Estimated by a model fitted to DFT

Compound & Theory & Remark & Ideal work of separation [J/m^2] \\
\hline
Pt$_{3}$Ge$_{2}$(001) (Pnma)/AgCu$_{2}$PS$_{4}$(010) (Pmn2$_{1}$) & surrogate r²SCAN+rVV10 & this method failed a lab check: work of separation & 0.6 \\
I4/mmm TiH2(101) on Pm-3m Ti3AlC(100) & surrogate r²SCAN+rVV10 & - & 2.8 \\
Fm-3m RbF(100) on P-3m1 SrZn2P2(10-11) & surrogate r²SCAN+rVV10 & - & 0.5 \\
Ho$_{2}$O$_{2}$Se(0001) (P$\bar{3}$m1)/SiO$_{2}$(100) (P4$_{1}$2$_{1}$2) & surrogate r²SCAN+rVV10 & - & 2.5 \\
Nb$_{2}$AlC(0001) (P6$_{3}$/mmc)/MgF$_{2}$(101) (P4$_{2}$/mnm) & surrogate r²SCAN+rVV10 & this method failed a lab check: work of separation & 1.2 \\
MgCu$_{2}$(110) (Fd$\bar{3}$m)/HfRu(100) (Pm$\bar{3}$m) & surrogate r²SCAN+rVV10 & - & 3.7 \\
TiAlN$_{2}$(001) (P4/mmm) [rock salt (100)]/CuCl(110) (F$\bar{4}$3m) & surrogate r²SCAN+rVV10 & this method failed a lab check: work of separation & 0.9 \\
SrMnO$_{3}$(100) (Pm$\bar{3}$m)/WO$_{3}$(001) (P4/nmm) & surrogate r²SCAN+rVV10 & - & 1 \\
Pm-3m NbIr3(110) on P21/m ZrSe3(101) & surrogate r²SCAN+rVV10 & this method failed a lab check: work of separation & 2.6 \\
C(100) (Fd$\bar{3}$m)/ScTaO$_{4}$(110) (P2/c) & surrogate r²SCAN+rVV10 & - & 1.3 \\
CuMnAs(001) (P4/nmm)/C(100) (Fd$\bar{3}$m) & surrogate r²SCAN+rVV10 & this method failed a lab check: work of separation & 4.6 \\
V$_{6}$Si$_{5}$(011) (Ibam)/Ag$_{3}$AsSe$_{3}$(11$\bar{2}$0) (R3c) & surrogate r²SCAN+rVV10 & this method failed a lab check: work of separation & 2.2 \\
TaSe$_{3}$(001) (P2$_{1}$/m)/Nb$_{2}$Se$_{3}$(10$\bar{1}$) (P2$_{1}$/m) & surrogate r²SCAN+rVV10 & - & 0.6 \\
P63/mmc Ti2AlC(0001) on I41/a SrZnF4(001) & surrogate r²SCAN+rVV10 & this method failed a lab check: work of separation & 2.6 \\
CoPt(101) (P4/mmm)/MgAu(111) (Pm$\bar{3}$m) & surrogate r²SCAN+rVV10 & - & 2.7 \\
Co(0001) on a molybdenum disilicide-structured WSi$_{2}$(110) substrate & surrogate r²SCAN+rVV10 & this method has passed no lab check, and failed one on pairs that react & 4.3 \\
CaF$_{2}$(111) (Fm$\bar{3}$m)/CaS(100) (Fm$\bar{3}$m) & surrogate r²SCAN+rVV10 & - & 0.5 \\
Cu(110) (Fm$\bar{3}$m)/SrCO$_{3}$(001) (Pnma) & surrogate r²SCAN+rVV10 & this method failed a lab check: work of separation & 0.6 \\
Cu$_{2}$ZnSiTe$_{4}$(110) (I$\bar{4}$2m)/SiC(110) (F$\bar{4}$3m) & surrogate r²SCAN+rVV10 & - & 1.1 \\
R-3m B6O(10-11) on I41/amd NbBO4(110) & surrogate r²SCAN+rVV10 & - & 3.3 \\
Au(001) on a Sn-terminated orthorhombic perovskite-structured SrSnO$_{3}$(010) substrate & surrogate r²SCAN+rVV10 & this method failed a lab check: a work of adhesion's change between two substrates & 1.2 \\
BaAg$_{2}$(011) (Imma)/Pr$_{2}$O$_{2}$Te(103) (I4/mmm) & surrogate r²SCAN+rVV10 & this method failed a lab check: work of separation & 0.8 \\
Ba(110) on a TaN(001) (rock salt type) substrate & surrogate r²SCAN+rVV10 & this method has passed no lab check, and failed one on pairs that react & 1.2 \\
Pa-3 MgSe2(100) on Pnma BaCl2(100) & surrogate r²SCAN+rVV10 & - & 0.7 \\
CoB(110) (Pnma)/TiN(100) (Fm$\bar{3}$m) & surrogate r²SCAN+rVV10 & - & 2.6 \\
CuI(100) (F$\bar{4}$3m)/LiRhO$_{2}$(10$\bar{1}$4) (R$\bar{3}$m) & surrogate r²SCAN+rVV10 & - & 0.8 \\
Cr(110) on a SiO$_{2}$(001) (α-cristobalite type) substrate & surrogate r²SCAN+rVV10 & this method failed a lab check: a work of adhesion's change between two substrates & 2.5 \\
Ru$_{2}$B$_{3}$(10$\bar{1}$2) (P6$_{3}$/mmc)/Gd$_{2}$BiO$_{2}$(101) (I4/mmm) & surrogate r²SCAN+rVV10 & - & 2.3 \\
Au(111) (Fm$\bar{3}$m)/La$_{2}$Zr$_{2}$O$_{7}$(110) (Fd$\bar{3}$m) & surrogate r²SCAN+rVV10 & this method failed a lab check: work of separation & 0.7 \\
R-3m PdCoO2(0001) on F-43m VFeSb(100) & surrogate r²SCAN+rVV10 & this method failed a lab check: work of separation & 3.9 \\
Ag$_{3}$Sn(100) (Pmmn)/Pd$_{7}$Se$_{4}$(110) (P2$_{1}$2$_{1}$2) & surrogate r²SCAN+rVV10 & - & 2 \\
Ac(111) (Fm$\bar{3}$m)/PdGe(011) (Pnma) & surrogate r²SCAN+rVV10 & - & 2.6 \\